Calculated results with some random noise added

Q: What does approximate HSE06 give for a vacancy on the Ge sublattice in the first coordination shell of a single Sn atom replacing Ge in germanium?
A: The energy of the -1/-2 transition above the valence band top is 0.26 eV.

Q: What does approximate r2SCAN give for H interstitial [+1] in cubic BN?
A: The diffusion barrier (in all three dimensions) is 0.21 eV.

Task: estimate the approximate HSE06 result for the Si monovacancy with one C atom in place of a host Si atom as its nearest neighbour in SiGe, ordered as zinc blende (the real alloy is random) (remark: C_Si–v_Si(-2) can rearrange into a lower defect; C_Si–v_Si can rearrange into a lower defect; C_Si(0) can rearrange into a lower defect).
Answer: binding energy associated with C_Si(0) + v_Si(-2) → C_Si–v_Si(-2) 0.22 eV

Task: estimate the approximate HSE06 result for one Sc atom in place of a host Al atom immediately neighbouring a single Al vacancy in wurtzite AlN (space group P63mc) (remark: Sc_Al–v_Al can rearrange into a lower defect).
Answer: ε(0/-1) − E_V 2.17 eV

Task: estimate the approximate r2SCAN result for Ga hopping via vacancies in Ru (space group P63/mmc) (hcp, on Ru's site, paired with a vacancy of Ru).
Answer: energy barrier for diffusion (excluding formation) (in all three dimensions) 2.21 eV

Q: What does approximate HSE06 give for Hf substituting for In next to a single Ge atom replacing In in bixbyite In2O3?
A: The binding energy (positive if they attract) (Ge_In(+1) + Hf_In(+1) → Ge_In–Hf_In(+2)) is -0.55 eV.

Task: estimate the approximate HSE06 result for a complex of sulfur at an oxygen site and the oxygen vacancy in monoclinic Ga2O3.
Answer: association energy for S_O(0) + v_O(0) → S_O–v_O(0) -0.34 eV

Q: What does approximate HSE06 give for the As_N-P_N complex in wurtzite GaN (space group P63mc)?
A: The thermodynamic +2/+1 level above the valence band is 1.23 eV.

Q: What does approximate HSE06 give for a nearest-neighbor pair of the F vacancy and O on the F site in fluorite CaF2 (remark: the host may rearrange around O_F–v_F(+2); the host may rearrange around O_F(+1))?
A: The binding energy of the pair in charge state +2 is -0.35 eV.

Task: estimate the approximate HSE06 result for the Si_Al-V_O complex in θ-Al2O3.
Answer: ε(0/-1) measured down from the conduction band edge 0.46 eV

Task: estimate the approximate HSE06 result for N on O's site next to W on Hf's site in HfZrO4 (space group Pc) (an ordered alloy) (remark: a level of N_O–W_Hf may be missing).
Answer: binding energy of the 0 complex 1.31 eV

Task: estimate the approximate r2SCAN result for fluorine migration by the vacancy mechanism in Sc2O3 (space group Ia-3) (bixbyite, on O's site, paired with a vacancy of O, charge +1) (remark: At the highest saddle the closed shell isn't the lowest electronic state).
Answer: rate-limiting migration barrier (in all three dimensions) 2.45 eV

Task: estimate the approximate HSE06 result for F on the O site paired with a O vacancy carrying total charge +3 in rock-salt MgO (remark: The guest and the vacancy have formal charges of one sign, so they may repel, and be kept together only by the definition).
Answer: kinetic barrier to long-range diffusion (in all three dimensions) 1.84 eV

Q: What does approximate HSE06 give for Y substituting for Hf beside Lu at a Hf site in monoclinic HfO2?
A: The transition level above valence band (0/-2) is 0.89 eV.

Task: estimate the approximate HSE06 result for the N_C-O_C pair in 3C-SiC.
Answer: pair binding energy for a Fermi level at the conduction band's bottom -0.45 eV

Q: What does approximate r2SCAN give for Au in interstitial configuration [+1] in wurtzite BeO?
A: The kinetic barrier to long-range diffusion (within the (0 0 1) plane) is 0.7 eV.

Q: What does approximate r2SCAN give for Ga substituting B and migrating via a B vacancy carrying total charge -3 in BAs (space group F-43m) (zinc-blende) (remark: The r2SCAN search in 216 sites also met a path whose top is at only about 3.4 eV)?
A: The migration barrier (in all three dimensions) is 3.14 eV.

Q: What does approximate HSE06 give for a nearest-neighbor pair of a vacancy on the S site and substitutional Na on the Zn sublattice in zinc-blende ZnS?
A: The binding energy with the Fermi level at mid-gap is 1.38 eV.

Q: What does approximate r2SCAN give for the +1 state of Br interstitial in Si (diamond-cubic) (remark: The program warned of excitonic_instability at the lowest form or on the highest hop, so an electronic state may not be the lowest; At the highest saddle the closed shell isn't the lowest electronic state; If the spin changes on the way, to 2 unpaired electrons, the barrier in r2SCAN in the smaller cell could be as low as 1.60 eV)?
A: The rate-limiting migration barrier (in all three dimensions) is 1.83 eV.

Q: What does approximate HSE06 give for a vacancy of N next to interstitial H in Si2N2O (space group Cmc21) (remark: v_N–H_i(+4) may not be converged; v_N–H_i can rearrange into a lower defect; at or just beyond a band edge in HSE06)?
A: The transition level above valence band (+4/+2) is -0.55 eV.

Task: estimate the approximate HSE06 result for N on O's site next to Y on Ti's site in anatase TiO2 (remark: N_O–Y_Ti(+4) has rearranged away from the named sites; N_O–Y_Ti(+4) may not be converged; the host may rearrange around N_O–Y_Ti(+4)).
Answer: pair binding energy at total charge +4 0.48 eV

Task: estimate the approximate HSE06 result for a nearest-neighbor pair of a tellurium vacancy and nitrogen substituting for tellurium in zinc-blende ZnTe (remark: the host may rearrange around N_Te–v_Te(-1); N_Te–v_Te can rearrange into a lower defect; v_Te can rearrange into a lower defect).
Answer: binding energy when E_F lies at the conduction band's bottom 0.35 eV

Task: estimate the approximate r2SCAN result for Ge_i^0 in α-quartz SiO2 (remark: r2SCAN's barrier changed by +0.38 eV from the smaller supercell to the larger, so it may not be converged in the cell's size; The lowest form's or the saddle's largest moves, in the smaller cell and then in HSE06, add up to over 0.8 Å, so HSE06's value is less sure).
Answer: kinetic barrier to long-range diffusion (along [0 0 1]) 0.76 eV

Q: What does approximate r2SCAN give for interstitial C in the -2 charge state in zinc-blende AlAs?
A: The migration barrier (in all three dimensions) is 1.5 eV.

Q: What does approximate r2SCAN give for the +1 state of interstitial K in Y3Al5O12 (space group Ia-3d) (garnet) (remark: 1 of the search's elastic bands or relaxations gave no result, which could hide a lower path)?
A: The hopping barrier for long-range diffusion (in all three dimensions) is 1.36 eV.

Q: What does approximate HSE06 give for substitutional iron on the titanium sublattice next to a vacant oxygen site in tetragonal SrTiO3 (remark: sensitive to the host's soft mode; the perfect host can distort, which the reference lacks)?
A: The binding energy for Fe_Ti(-2) + v_O(+2) → Fe_Ti–v_O(0) is 0.04 eV.

Q: What does approximate HSE06 give for the P_Si-Ti_Hf complex in HfSiO4 (space group I41/amd) (remark: P_Si–Ti_Hf(-5) may not be converged; some electrons of P_Si(-3) may be the host's own)?
A: The binding energy (positive if they attract) (P_Si(-3) + Ti_Hf(-2) → P_Si–Ti_Hf(-5)) is -0.58 eV.

Task: estimate the approximate HSE06 result for the N_O-V_Al pair in rhombohedral LaAlO3 (remark: N_O–v_Al(+5) may not be converged; the host may rearrange around N_O–v_Al(+4)).
Answer: ε(+5/+4) − E_V 0.75 eV

Q: What does approximate HSE06 give for the Hf_La substitutional defect in the first coordination shell of Al substituting for La in hexagonal La2O3 (remark: a level of Hf_La(0) may be missing)?
A: The binding energy for all-neutral constituents is 0.19 eV.

Task: estimate the approximate HSE06 result for a single Si atom replacing Ga adjacent to the As vacancy in CuAu-I ordered InGaAs2 (an ordered alloy).
Answer: binding energy of the pair in charge state +2 -0.63 eV

Task: estimate the approximate HSE06 result for the nearest-neighbour pair of the S_C substitutional defect and the C monovacancy in C (space group Fd-3m).
Answer: binding energy, neutral complex from neutral partners 10.95 eV

Task: estimate the approximate HSE06 result for a P vacancy beside a N atom occupying a P site in cubic InP (space group F-43m).
Answer: binding energy of the complex formed via N_P(0) + v_P(+1) → N_P–v_P(+1) 0.06 eV